Calculated results with some random noise added

| crystal | system | theory | binding energy for (In_Hf–Ti_Hf)[0] from In_Hf[0] + Ti_Hf[0] (positive = bound) [eV] |
|---|---|---|---|
| monoclinic HfO₂ | In_Hf-Ti_Hf | approximate HSE06 | 0.48 |